Surrogate-model predictions

Task: estimate the ML-predicted r2SCAN+rVV10 result for Cr(110) on SrO(001) (rock salt structure) (remark: this method failed a lab check: a work of adhesion's change between two substrates).
Answer: work of separation (WoS) 1.2 J/m²

Task: estimate the ML-predicted r2SCAN+rVV10 result for α-Ti<sub>3</sub>SiC<sub>2</sub>(0001) grown on CsCl-type TiTc(110).
Answer: work of interfacial separation 4.87 J/m²

Q: What does ML-predicted r2SCAN+rVV10 give for the interface between Ni(111) and B<sub>2</sub>O<sub>3</sub>(01−11) (trigonal boria structure) (remark: this method failed a lab check: a work of adhesion's change between two substrates)?
A: The work of separation (WoS) is 0.64 J/m².

Task: estimate the ML-predicted r2SCAN+rVV10 result for rhombohedral NiS(10-11) grown on cubic PrN(100) (remark: this method failed a lab check: work of separation).
Answer: work of interfacial separation 1.31 J/m²

Task: estimate the ML-predicted r2SCAN+rVV10 result for orthorhombic InPO<sub>4</sub>(011) grown on anosovite-type Ta<sub>3</sub>N<sub>5</sub>(110).
Answer: work of interfacial separation 1.36 J/m²

Task: estimate the ML-predicted r2SCAN+rVV10 result for hexagonal LaGa<sub>2</sub>(10-11) grown on cubic Fe(100).
Answer: work of interfacial separation 2.8 J/m²

Task: estimate the ML-predicted r2SCAN+rVV10 result for FeB-type TiB(101) grown on hexagonal LaZn<sub>5</sub>(10-10).
Answer: work of interfacial separation 3.21 J/m²

Q: What does ML-predicted r2SCAN+rVV10 give for Ag(001) on Y2Si2O7(110) (thortveitite structure) (remark: this method failed a lab check: a work of adhesion's change between two substrates)?
A: The work of separation (WoS) is 0.74 J/m².

Q: What does ML-predicted r2SCAN+rVV10 give for orthorhombic GeSe(100) grown on orthorhombic MoO<sub>3</sub>(100)?
A: The work of interfacial separation is 0.26 J/m².

Q: What does ML-predicted r2SCAN+rVV10 give for Cr(110) on LaScO3(010) (orthorhombic perovskite structure) (remark: this method failed a lab check: a work of adhesion's change between two substrates)?
A: The work of separation (WoS) is 1.74 J/m².

Task: estimate the ML-predicted r2SCAN+rVV10 result for cubic Fe(111) grown on rhombohedral Bi<sub>2</sub>Se<sub>3</sub>(0001) (remark: this method failed a lab check: work of separation).
Answer: work of interfacial separation 1.72 J/m²

Task: estimate the ML-predicted r2SCAN+rVV10 result for Fd-3m LaRu2(110) on R-3c PrAlO3(11-20) (remark: this method failed a lab check: work of separation).
Answer: work of interfacial separation 2.12 J/m²

Q: What does ML-predicted r2SCAN+rVV10 give for Na(110) on ZnF2(100) (rutile structure) (remark: this method has passed no lab check, and failed one on pairs that react)?
A: The work of separation (WoS) is 1.13 J/m².

Q: What does ML-predicted r2SCAN+rVV10 give for Pm-3m SrTl(110) on P4/mmm BaNb7O9(001)?
A: The work of interfacial separation is 1.09 J/m².

Task: estimate the ML-predicted r2SCAN+rVV10 result for orthorhombic AlTaO<sub>4</sub>(010) grown on hexagonal PrBr<sub>3</sub>(11-20).
Answer: work of interfacial separation 0.25 J/m²

Task: estimate the ML-predicted r2SCAN+rVV10 result for Pt(111) on B-ended YB2(0001) (aluminium diboride structure) (remark: this method has passed no lab check, and failed one on pairs that react).
Answer: work of separation (WoS) 5 J/m²

Task: estimate the ML-predicted r2SCAN+rVV10 result for triclinic HfZrO<sub>4</sub>(001) [baddeleyite (001)] grown on orthorhombic InBr(010).
Answer: work of interfacial separation 0.4 J/m²

Task: estimate the ML-predicted r2SCAN+rVV10 result for cubic MgAu(100) grown on tetragonal Mo<sub>2</sub>N(001).
Answer: work of interfacial separation 2.41 J/m²

Task: estimate the ML-predicted r2SCAN+rVV10 result for hexagonal Pt<sub>2</sub>B(0001) grown on tetragonal ZrAl<sub>3</sub>(101).
Answer: work of interfacial separation 4.55 J/m²

Q: What does ML-predicted r2SCAN+rVV10 give for tetragonal BiOF(001) grown on defect chalcopyrite ZnAl<sub>2</sub>Se<sub>4</sub>(001)?
A: The work of interfacial separation is 0.6 J/m².

Q: What does ML-predicted r2SCAN+rVV10 give for hexagonal Be(10-11) grown on orthorhombic Pt<sub>2</sub>Ge<sub>3</sub>(001)?
A: The work of interfacial separation is 2.44 J/m².

Q: What does ML-predicted r2SCAN+rVV10 give for CsCl-type TiRe(100) grown on trigonal PtSe<sub>2</sub>(0001)?
A: The work of interfacial separation is 2.57 J/m².

Task: estimate the ML-predicted r2SCAN+rVV10 result for rhombohedral Ni<sub>3</sub>S<sub>2</sub>(21-31) grown on cubic YbHg(111).
Answer: work of interfacial separation 2.17 J/m²

Q: What does ML-predicted r2SCAN+rVV10 give for B2 TbZn(110) grown on cubic GaN(110) (remark: this method failed a lab check: work of separation)?
A: The work of interfacial separation is 2.46 J/m².

Q: What does ML-predicted r2SCAN+rVV10 give for fcc Cu(100) grown on tetragonal CdZnTe<sub>2</sub>(100) [zincblende (110)] (remark: this method failed a lab check: work of separation)?
A: The work of interfacial separation is 1.29 J/m².

Q: What does ML-predicted r2SCAN+rVV10 give for Pm-3m Ca3PN(110) on Fm-3m PbTe(110)?
A: The work of interfacial separation is 0.93 J/m².

Q: What does ML-predicted r2SCAN+rVV10 give for cubic HfC(100) grown on tetragonal Sn(101)?
A: The work of interfacial separation is 1.54 J/m².

Task: estimate the ML-predicted r2SCAN+rVV10 result for tetragonal WSi<sub>2</sub>(001) grown on CsCl-type TiTc(100).
Answer: work of interfacial separation 6.88 J/m²

Q: What does ML-predicted r2SCAN+rVV10 give for cubic ZrRu(111) grown on cubic AlAs(111)A (remark: this method failed a lab check: work of separation)?
A: The work of interfacial separation is 3.5 J/m².

Task: estimate the ML-predicted r2SCAN+rVV10 result for tetragonal Hf<sub>2</sub>Si(101) grown on zinc-blende BN(110) (remark: this method failed a lab check: work of separation).
Answer: work of interfacial separation 1.92 J/m²

Q: What does ML-predicted r2SCAN+rVV10 give for hexagonal Ti(10-11) grown on orthorhombic Bi<sub>2</sub>GeO<sub>5</sub>(110) (remark: this method failed a lab check: work of separation)?
A: The work of interfacial separation is 4.67 J/m².

Q: What does ML-predicted r2SCAN+rVV10 give for tetragonal TiAl(001) grown on cubic Laves phase YRh<sub>2</sub>(111)?
A: The work of interfacial separation is 3.63 J/m².